# Surrogate-model predictions for real and hypothetical materials (not first-principles results)

When Hf4AlAs (I422) is calculated with ML-r²SCAN, the mean sound speed is 3.07 km/s.
We ran ML-r²SCAN on Nb2GaAl (Cmcm) and found that its reflectance (450 nm) is 48.5 %.
When La2V2Ge3 (P63mc) is calculated with ML-r²SCAN, the width of hyperbolic range is 0.000 eV.
We ran ML-r²SCAN on Ce2Mg3Ru (No. 123) and found that its density is 5.00 g/cm³.